Crystal  Space group  Case  Functional  Remark  Result
Ir2RuOs  Fm-3m, No. 225  (111)-oriented surface  ML-r²SCAN+rVV10  -  E_vac − E_F 5.37 eV
CaTaH7  P2_1/m, No. 11  -  ML-r2SCAN  -  static dielectric constant κ 15.5
amorphous Sc54Si46 oxide  -  -  ML-r2SCAN  a learned potential made the glass  ΔE_f -3.29 eV atom⁻¹
SiAs  C2/m, No. 12  point defect P(As), in the growth regime where the defect forms most readily  ML-r²SCAN+rVV10 with HSE06 band edges  further charges may be stable  ΔH_f (E_F = E_VBM + E_g/2) -0.01 eV
ZnxMg1−xSe (x = 0.5)/AlxGa1−xAs (x = 0.5625) interface, pseudomorphic on GaP(001)  -  -  ML-HSE06 + spin-orbit coupling  this method failed a lab check  ΔE_v (Zn0.5Mg0.5Se relative to Al0.5625Ga0.4375As) -1.11 eV
PaMo  P4/nmm, No. 129  (001)-oriented surface  ML-r2SCAN  -  E_vac − E_F 3.09 eV
ZrTaSe4  P2/m, No. 10  (012)-oriented surface  ML-r²SCAN+rVV10  -  E_vac − E_F 4.92 eV
LiPrGe  P-62m, No. 189  -  ML-HSE06  4f levels left out  estimated band gap E_g 0.00 eV
Ga2V3O8  P6_3mc, No. 186  -  ML-r2SCAN  -  ΔE_f -2.42 eV atom⁻¹
Sr5Ni3Mn5Ti3O24  P1, No. 1  -  ML-r²SCAN+U  -  hole effective mass 5.7 m₀
Ca4MgO9  P2/c, No. 13  -  ML-r2SCAN  -  estimated band gap E_g 3.73 eV
B7O3N5  R3m  neutral B vacancy, B-rich  ML-r2SCAN  -  ΔE_f 7.23 eV
P6_3/mmc C(0001)/Pnma LaGaO3(110)  -  -  ML-r²SCAN+rVV10 with HSE06 band edges  this method failed a lab check  Schottky barrier to the conduction band 3.01 eV
amorphous Ni45Ti26Zr21Co8  -  -  ML-r2SCAN  a learned potential made the glass  density (d) 7.21 g/cm^3
Cd2Zn4(NH2)3F9  Cmc21  -  ML-HSE06  -  estimated band gap E_g 4.29 eV
P-3m1 CaCd2Sb2(0001) with a Pm-3n Nb3Ge(110) overlayer  -  -  ML-r²SCAN+rVV10  this method failed a lab check  work of separation 2.59 J/m2
amorphous Bi67Zn23Ge10 oxide  -  -  ML-r²SCAN+rVV10  a learned potential made the glass  energy of formation -1.38 eV atom⁻¹
RuSiO5  C2/m, No. 12  -  ML-r²SCAN+U  -  average linear thermal expansion coefficient at 300 K 7.3 10⁻⁶/K
TiPt15Pd14H16  P1, No. 1  (001)-oriented surface  ML-RPBE  -  DFT-RPBE adsorption energy E_ads of H -0.25 eV
CdZn2Te3  Cc, No. 9  point defect Sr(Cd)  an ML model of the study of a defect (r²SCAN+rVV10, against HSE06's band edges)  further charges may be stable  E_form (mid-gap Fermi level, growth conditions favoring the defect) 1.56 eV
Ba2MgTeO6  Fm-3m  (111) surface, from the bulk band edges  ML-r2SCAN  -  VBM depth below vacuum 4.33 eV
W5Si3/Si(110) stack, with segregated Ba  -  -  ML-r2SCAN  -  interface energy per unit area 1.26 J/m2
Mo/BP(110) stack  -  -  ML-r2SCAN  -  interface energy per unit area 1.73 J/m2
AuAlTe2  I-42d, No. 122  point defect Al(Te)  ML-r²SCAN+rVV10 with HSE06 band edges  further charges may be stable  (0/-) defect level above the top of the valence band 0.55 eV